Neural-network predictions for known or invented materials.

1. Ba4Ga2Bi5 in P2/m: ML-r2SCAN+rVV10 estimated band gap E_g 0.0 eV
2. titanium aluminide (101) on top of sodium tantalate (120) (orthorhombic perovskite type): ML-r2SCAN+rVV10 with HSE06 band edges Schottky barrier to the conduction band -0.1 eV
3. Ga5Ag5Sn5Te12Se8 in P4nc, tetragonal: ML-r2SCAN+rVV10 average electron effective mass 0.3 m₀
4. Ag2VO2(AsO4) in P-1, triclinic, Si substitutional on vanadium (Si_{V}): ML-r2SCAN with HSE06 band edges (remark: further charges may be stable) transition level ε(-/0) measured from the VBM 1.3 eV
5. copper germanium sulfide (010) deposited on hexagonal cadmium selenide (10-10): ML-r2SCAN+rVV10 (remark: this method failed a lab check) ideal work of separation (W_sep) 0.4 J m-2
6. Cs4H2IBr in P2/m, monoclinic: ML-r2SCAN+rVV10 (remark: without LO-TO splitting) ω_max(Γ) 682 cm⁻¹
7. Cu7MnCr8O32 in P-1: ML-r2SCAN+U (remark: without LO-TO splitting) ω_max(Γ) 980 cm⁻¹
8. BiCdO2Cl (100) in P2_1/m, monoclinic: ML-r2SCAN+D4 γ_surf 0.4 J m-2
9. CoSiTe4 in C2/c, monoclinic: ML-HSE06 estimated band gap E_g 0.0 eV
10. VCrSi4O12 in I-4: ML-r2SCAN+U estimated band gap E_g 2.0 eV
11. beryllium selenide (110) deposited on strontium sulfide (100): ML-r2SCAN+rVV10 (remark: this method failed a lab check) ideal work of separation (W_sep) 0.3 J m-2
12. Li6Zn7 (0001) in R-3m, rhombohedral: ML-RPBE energy of chlorine adsorption with the revised Perdew–Burke–Ernzerhof (RPBE) functional -2.0 eV
13. CuBe4CoO6 in R-3m, rhombohedral: ML-PBEsol+U high-frequency dielectric constant 5.1
14. non-crystalline ZrO2-SiO2 (molar ratio 76:24): ML-r2SCAN+rVV10 (remark: a learned potential made the glass) ΔE_form -3.5 eV atom⁻¹
15. non-crystalline Te59Sb35Ge6: ML-r2SCAN with HSE06's shift (remark: a learned potential made the glass; this method failed a lab check) estimated Tauc band gap 0.7 eV
16. Zr2Ni3PtSi2 (100) in Pn-3m, cubic: ML-r2SCAN γ_surf 2.0 J m-2
17. Al0.125Ga0.875N/In0.25Al0.75N on ZnO(0001): ML-HSE06 + spin-orbit coupling (remark: this method failed a lab check) barrier height for electrons going from Al0.125Ga0.875N to In0.25Al0.75N 0.0 eV
18. Fe9SnPt6Rh (012) in Pm, monoclinic: ML-r2SCAN γ_surf 1.8 J m-2
19. AlSb0.25As0.75/Ga0.5In0.5P heterojunction grown on GaAs(110): ML-HSE06 + spin-orbit coupling (remark: this method failed a lab check) barrier height for holes going from AlAs0.75Sb0.25 to In0.5Ga0.5P 0.4 eV
20. amorphous Sn47Hf22Si22W9 oxide: ML-r2SCAN with HSE06's shift (remark: a learned potential made the glass; this method failed a lab check) estimated Tauc band gap 3.8 eV
21. Sb3WSe8 (2L): ML-r2SCAN+rVV10 (remark: this method failed a lab check) work of adhesion (W_ad) 0.32 J m-2
22. Cs5Cu2Ag2I3Cl4 in P1, triclinic: ML-r2SCAN+rVV10 valence-band hole effective mass 3.2 m₀
23. amorphous K56Cu33Hf11 oxide: ML-r2SCAN+rVV10 (remark: a learned potential made the glass) ΔE_form -1.9 eV atom⁻¹
24. Ta9Ti4Cu9P2O40 in C2/c, monoclinic: ML-PBEsol+U (remark: without LO-TO splitting) ω_max(Γ) 980 cm⁻¹
25. non-crystalline Se89S11: ML-HSE06 (remark: a learned potential made the glass) estimated bandgap without tail states 2.3 eV
26. Y2Pt3Bi in Fmmm, orthorhombic: ML-r2SCAN estimated band gap E_g 0.0 eV
27. RbDyS2 in R-3m, rhombohedral, interstitial H atom (H_{i}), in the growth that favours it most: ML-r2SCAN+rVV10 with HSE06 band edges (remark: further charges may be stable) ΔH_f (E_F = E_VBM + E_g/2) 1.7 eV
28. PdBi2/monolayer platinum ditelluride: ML-r2SCAN+rVV10 rigid work of separation 0.5 J m-2
29. Na3La2Ga4Ru3 in P2_1/m, monoclinic: ML-r2SCAN+rVV10 formation energy -0.3 eV atom⁻¹
30. Sc2Bi6Te9Se3 in P6_3cm, hexagonal: ML-HSE06 estimated band gap E_g 1.0 eV
31. C17H16F2O2 in P-1, triclinic: ML-r2SCAN+rVV10 valence-band hole effective mass 12 m₀
32. Y2NiAu in P2_1/m, monoclinic: ML-r2SCAN, quasi-harmonic to first order α_V/3 at 300 K (r2SCAN) 12 ppm/°C